ML estimates for materials that may not exist (not simulated directly)

With ML-r2SCAN+rVV10 with HSE06 band edges, we obtain for W(110) (Im-3m)/AlInN<sub>2</sub>(010) (Pmc2<sub>1</sub>) [wurtzite (10-10)], coincidence cell 4 (remark: this method failed a lab check) an electron barrier of 0.36 eV.
With ML-HSE06, we obtain for BaCuP<sub>2</sub>O<sub>7</sub> (P-1, no. 2) an estimated band gap of 4.30 eV.
With ML-r2SCAN+rVV10, we obtain for amorphous Zn64Sb19W17 oxide (remark: a learned potential made the glass) a Young's modulus of 80 GPa.
Calculations on CsNaNpF<sub>6</sub> (P-31c, no. 163) with ML-r2SCAN+U yield a formation energy of -3.56 eV/atom.
Calculations on a PbTi<sub>0.25</sub>Ge<sub>0.75</sub>O<sub>3</sub>/Ba<sub>0.5</sub>Sr<sub>0.5</sub>HfO<sub>3</sub> heterostructure grown on La<sub>0.5</sub>Y<sub>0.5</sub>AlO<sub>3</sub>(001) with an ML model of a dielectric-dependent hybrid + SOC (remark: this method failed a lab check) yield a hole barrier from the first layer into the second of 1.16 eV.
Calculations on Cu on Al's site in GaAlN2 (P3m1) with ML-r2SCAN with HSE06 band edges (remark: further charges may be stable) yield a transition level above valence band (0/-1) of 1.85 eV.
With ML-r2SCAN+rVV10 with HSE06 band edges, we obtain for KCuO<sub>2</sub>(110) (Cmcm)/GaP(100) (F-43m) a valence offset (film less substrate) of -2.11 eV.
With ML-PBEsol, we obtain for MgZnCo<sub>4</sub>BN<sub>3</sub> (Cmme, no. 67) a resistivity at 300 K of 47 μΩ cm.
With ML-r2SCAN+rVV10, we obtain for YCuS<sub>2</sub>(001) (Pnma) on SiO<sub>2</sub>(01-11) (P3<sub>2</sub>21) (remark: this method failed a lab check) a work of separation of 1.10 J/m².
With ML-r2SCAN on a learned potential's paths, we obtain for interstitial S (S<sub>i</sub>) diffusion in Zn<sub>3</sub>CdS<sub>4</sub> (I-42m, no. 121) (path: the easiest) a migration barrier of 0.49 eV.
Calculations on the interface between Nb<sub>3</sub>Se<sub>4</sub> and SiGe(001) with ML-r2SCAN with HSE06 band edges (remark: this method failed a lab check) yield an electron barrier of 0.64 eV.
With ML-r2SCAN+rVV10, we obtain for Ba<sub>38</sub>Y<sub>9</sub>In<sub>9</sub>Se<sub>9</sub>S<sub>9</sub> (P3m1, no. 156) an estimated band gap of 0.00 eV.
With ML-r2SCAN, we obtain for crystalline V<sub>3</sub>MoN<sub>4</sub> on a-Al<sub>2</sub>O<sub>3</sub>, interfacial oxygen 4.5 nm⁻² (remark: a learned potential made the glass) a unrelaxed work of separation of 2.89 J/m².
With ML-r2SCAN+rVV10, we obtain for Pm-3m MgAu(111) on Fd-3m HfMo2(100) (remark: this method failed a lab check) a work of separation of 3.42 J/m².
Calculations on amorphous As13Ge15S72 with ML-HSE06 (remark: a learned potential made the glass) yield an estimated gap without tail states of 3.06 eV.
With ML-r2SCAN, we obtain for Rh<sub>3</sub>Al on a-SiO<sub>2</sub> (remark: a learned potential made the glass) a unrelaxed work of separation of 0.75 J/m².
Calculations on Tc2OsO (P-6m2) with ML-r2SCAN yield an estimated band gap of 0.00 eV.
Calculations on the (0001) surface of Ca9Mg2In6Si9Ag18 (P-6m2) with ML-RPBE yield an adsorption energy of OH by RPBE of -1.14 eV.
Calculations on a (001) slab of InP<sub>3</sub>S<sub>6</sub> (P2<sub>1</sub>/m, no. 11) (from the bulk band edges) with ML-HSE06 yield an ionization potential of 6.00 eV.
Calculations on the (20-1) surface of CuPdTe3 (C2/m) with ML-r2SCAN yield a work function of 4.90 eV.
With ML-r2SCAN, we obtain for CrCoZn2 (P4mm) a resistivity at 300 K of 19.6 μΩ cm.
Calculations on Ba<sub>2</sub>NpO<sub>2</sub>N<sub>2</sub> (I4/mmm, no. 139) with ML-r2SCAN yield a hole mass of 0.71 m_e.
Calculations on HoPdGe (Imm2, no. 44) with ML-r2SCAN yield a formation energy of -1.06 eV/atom.
With ML-r2SCAN+rVV10, we obtain for Cs<sub>2</sub>NiMnS<sub>4</sub> (Fddd, no. 70) an estimated band gap of 0.00 eV.